Neural-network predictions for known or invented materials:

[ML-r2SCAN+D3] amorphous Ge26Si25Se30S19 (remark: a learned potential made the glass): formation energy = -0.2 eV/atom
[ML-DFT-r2SCAN] 52.7Al₂O₃-38.2MgO-9.2TiO₂ glass (mol%) (remark: a learned potential made the glass): formation energy = -3.1 eV/atom
[ML-DFT-r2SCAN] Ga₀.₅₄Y₀.₄₆O₀.₇₅N₀.₅ glass (remark: a learned potential made the glass): formation energy = -2.1 eV/atom
[ML-DFT-r2SCAN] amorphous Cu90Mg10 oxide (remark: a learned potential made the glass): formation energy = -1.6 eV/atom
[ML-DFT-r2SCAN] amorphous Si66Ta27Al7 oxynitride with 9% N (remark: a learned potential made the glass): formation energy = -2.7 eV/atom
[ML-r2SCAN+D3] Ge₂₈Ga₈Sb₁₃S₂₈Te₂₃ glass (remark: a learned potential made the glass): formation energy = -0.1 eV/atom
[ML-DFT-r2SCAN] Si₀.₆₂Sr₀.₂Ta₀.₁₈O₁.₁₀₈N₀.₅₂₁ glass (remark: a learned potential made the glass): formation energy = -2.3 eV/atom
[ML-DFT-r2SCAN] 31.3Al₂O₃-51.7MgO-12.2SiO₂-4.8Y₂O₃ glass (mol%) (remark: a learned potential made the glass): formation energy = -3.1 eV/atom